Estimated by a model fitted to DFT

cubic ZnS (100) covered by cubic LaN (100) by ML-estimated r2SCAN+rVV10 => ideal work of separation 1.55 J/m^2
rhombohedral CaGa2As2 (10-14) covered by cubic ZrRu (111) by ML-estimated r2SCAN+rVV10 (remark: this method failed a lab check: work of separation) => ideal work of separation 2.58 J/m^2
C15 YPt2 (100) covered by cubic TiIr3 (100) by ML-estimated r2SCAN+rVV10 => ideal work of separation 4.45 J/m^2
cubic RuGe (100) covered by cubic CaSe (100) by ML-estimated r2SCAN+rVV10 => ideal work of separation 1.05 J/m^2